ML-r2SCAN+U predicts that Co2F18Rb2Sr4Ti [I-4m2] has an εs of 9. ML-HSE06 gives F on S's site in HfSnS3 [Pnma] (remark: further charges may be stable) a charge-state transition level (+/0) referenced to the VBM of 1.7 eV. ML-r2SCAN and HSE06 gives Rb2RuCl6 [P-3m1] an εs of 6.4. ML-r2SCAN+rVV10 gives BiCuLa2Se5 [Cmc21] a shear modulus of elasticity of 30 GPa. ML-r2SCAN predicts that amorphous Zr47Co28B25 (remark: a learned potential made the glass) has a volumetric mass density of 6.9 g cm⁻³. ML-r2SCAN predicts that F7O4Y5 [C2] (at a temperature of 300 K) has an isotopically pure κph of 4 W/(m K). ML-r2SCAN with hybrid band edges gives InGaAs2 with an a-AlDyO3 overlayer (remark: a learned potential made the glass; this method failed a lab check; 4f levels left out) a conduction band offset Ec(AlDyO3) − Ec(InGaAs2) of 2.9 eV. ML-r2SCAN gives BaMg2Zr2O7 [I4/mmm] (at 300 K) an isotopically pure κph of 4 W/(m K). ML-HSE06 + SOC gives In0.25Al0.75As0.3125P0.6875/AlAs on AlAs(001) (remark: this method failed a lab check) a valence band offset Ev(In0.25Al0.75As0.3125P0.6875) − Ev(AlAs) of -0.1 eV. ML-r2SCAN+rVV10 gives a neutral Ca vacancy (VCa) in CaH2O2 [P-3m1] (Ca-rich limit) a formation energy of 10.0 eV. ML-r2SCAN predicts that amorphous Ni80Nb8B12 (remark: a learned potential made the glass) has a volumetric mass density of 8.7 g cm⁻³. ML-HSE06 gives NaScW2O8 [C2/m] a predicted bandgap of 5.0 eV.